Machine-learning estimates, not calculations

Calculations on the Nb-on-Mg substitution adjacent to a single Te atom replacing O in rock-salt MgO with estimated HSE06 yield a binding energy (positive if they attract) (Nb_Mg(+3) + Te_O(+2) → Nb_Mg–Te_O(+5)) of -1.5 eV. With ML-predicted HSE06, we obtain for substitutional C on the In sublattice next to a Sn atom occupying an In site in bixbyite In2O3 (remark: shallow levels aren't counted) a +3/+2 level relative to the VBM of 0.15 eV. Calculations on Pd on Si's site next to Zn on Si's site in Si-I with surrogate HSE06 (remark: shallow levels aren't counted) yield a position of the 0/-1 level above the VBM of 0.93 eV. With ML-predicted HSE06, we obtain for the Cr_i defect next to the Ge_Sn substitutional defect in α-SnO (P4/nmm) a charge-conserving binding energy for Ge_Sn(0) + Cr_i(+3) → Ge_Sn–Cr_i(+3) of 0.21 eV.